Estimates from a network trained on simulations for known or invented materials (not simulated directly).

Calculations on Al6Ga12Ni15Ir2I [Cmm2] with ML-r²SCAN yield a bandwidth of hyperbolic dispersion of 0.00 eV.
With ML-r2SCAN+rVV10, we obtain for La₆AgSe₅ [C2/m] a bandwidth of hyperbolic dispersion of 0.00 eV.
With ML-r²SCAN, we obtain for Mo₈Mn [I4/mmm] a bandwidth of hyperbolic dispersion of 0.00 eV.
With ML-r²SCAN, we obtain for Sr₂CrIr₃P₄ [P4̄m2] a bandwidth of hyperbolic dispersion of 0.00 eV.
With ML-r²SCAN, we obtain for AuAl3 [Cmmm] a bandwidth of hyperbolic dispersion of 0.00 eV.
Calculations on Ni₄Al₁₁ [P1̄] with ML-r²SCAN yield a bandwidth of hyperbolic dispersion of 0.00 eV.
With ML-r²SCAN, we obtain for Sr₈Ru₃PtC₈ [P3] a bandwidth of hyperbolic dispersion of 0.00 eV.
Calculations on Sr₆Pd₃Ag [P2₁/m] with ML-r²SCAN yield a bandwidth of hyperbolic dispersion of 0.00 eV.